Surrogate-model predictions

| crystal | space group | case | theory | reaction energy gain for Mn_Hf(-1) + O_i(-2) → Mn_Hf–O_i(-3) [eV] |
|---|---|---|---|---|
| monoclinic HfO2 | P21/c | nearest-neighbour pair of an extra O atom between lattice sites and a single Mn atom replacing Hf | ML-HSE06 | 0.16 |